Estimates, from a fitted model

# ML-estimated direct gap [eV]
Ge₀.₁₃Sn₀.₈₇Sb₂Te₄: 0.35
CdO₃Tb: 3.82
GaN₀.₉₄As₀.₀₆: 3.06
BaMgSe₂: 3.04
Ba2BTaO6 (R-3): 4.62
WS3: 1.46
N₂Na₂Pt: 1.84
S₅TaV: 0.79
Se₃SnSr: 1.50
CaDyCuSe3: 2.23
Ba0.05Ca0.95TiO3: 3.95
Se₄SrY₂: 2.47
SnSe₀.₃S₀.₇: 1.15
Y₀.₀₈Ga₀.₉₂N: 3.60
Bi₂O₅V: 2.57
In₆O₇: 1.96
Cd₂O₇OsW: 1.15
Rb2Nb4S11: 1.46
Ga₂Li₂S₆Sn: 3.39
BrFeN: 1.85
BiCl₁₆Cs₉Mn₃Te: 3.64
BaCsPS₄: 3.86
BeSb₂Si (I4̄2d): 1.53
Ca₂O₆PSb (Pnma): 4.70